This document contains no calculations or measurements, only machine-learned estimates of what each named method would give. Some random noise has been added.

For the complex formed by Se replacing Ge and Na replacing Si (Se_Ge–Na_Si) in zincblende Si₀.₅Ge₀.₅ (ordered alloy structure), we find the ML-HSE06 pairing energy (isolated defects minus complex) for neutral defects to be 3.03 eV.
According to ML-r2SCAN+rVV10, the work of separation after relaxation for the Pd(111)/TiN(110) stack with 3.4 atoms of chromium per square nanometre between the layers (remark: this method has passed no lab check, and failed one on pairs that react) equals about 3.9 J/m2.
Turning to the interface between Ru(0001) and B-terminated ZrB2(0001) containing an amount of manganese equivalent to 0.69 ML (remark: not checked against measurements), the ML-r2SCAN relaxed separation energy per unit area amounts to about 4.1 J/m2.
For the interstitial trapping energy of the defect in diamond cubic Si (Fd-3m) made by adding an interstitial silver atom to the P2V cluster (remark: all defects neutral), ML-HSE06 yields 4.3 eV.
For the dopant segregation energy (best interface site relative to the semiconductor interior, negative if the interface is preferred) for a single gallium atom replacing Si in the interfacial region of Rh2Si/Si(110) (remark: an idealized interface), the ML-r2SCAN value is -0.9 eV.
Here the binding energy of the complex (neutral defects, energy released on pairing) for a chromium–tantalum defect pair (Cr_Ga–Ta_i) in wurtzite gallium(III) nitride is given by ML-HSE06 as about 2.68 eV.
The ML-r2SCAN dopant segregation energy for interstitial copper at the buried interface of Sn (white tin)-covered Si(111) (remark: an idealized interface) is -1.05 eV.
With ML-HSE06, the binding energy (positive if they attract) (between neutral defects) for Cd on Ge's site next to interstitial Ta in diamond-cubic Ge (Fd-3m) is 1.8 eV.
In the ML-r2SCAN description of the tin-on-Si substitution at the buried interface of Ru-covered SiGe(110) (remark: an idealized interface), the bulk-to-interface transfer energy (dopant energy at the best interface site minus that in the semiconductor) is -0.03 eV.
For a system consisting of substitutional antimony on the Ge site in the interfacial region of Ru/Ge(110) (remark: an idealized interface), the ML-r2SCAN dopant segregation energy is -1.09 eV.
Note on Mg (hcp) on Si(111) with the hafnium interstitial at the interface (remark: an idealized interface): solute segregation energy (energy with the dopant at its preferred interface site less that with it in the semiconductor) with ML-r2SCAN is -1.27 eV.
Going by ML-r2SCAN+rVV10, the work of separation after relaxation for Ir(111) in contact with ZnGa2O4(001) across an interface containing manganese at 3/4 monolayer coverage (remark: this method failed a lab check: a work of adhesion's change between two substrates) should be 2.88 J/m2.
We report the ML-HSE06 total binding energy for a dopant-vacancy complex of composition MgSb3V in silicon-I (remark: all defects neutral) as 7.37 eV.
The value we adopt for the ML-r2SCAN segregation energy per dopant atom of the Cu2As/Si(001) interface with antimony on a host lattice site (remark: an idealized interface) is about -0.4 eV.
ML-r2SCAN puts the work of separation for the Rh(111)/corundum-structured Al2O3(0001) interface with chlorine at an areal density of 7.7 nm^-2 (remark: not checked against measurements) at about 0.4 J/m2.
